Estimates, from a fitted model

# ML-estimated thermal conductivity [W/(m K)]; ML-estimated thermal expansion coefficient [10⁻⁶/K]
K6Eu6Zn15Ga2P18 1.86, 17
Ho3Al5O12 9.3, 7.2
EuTm2I8 0.65, 21
AlSnSb3 7.0, 12
Rb3AlP2 1.06, 28
In6LaO12Tb 3.04, 10
Sn3Rh 11.0, 14
BaCuS2 1.09, 16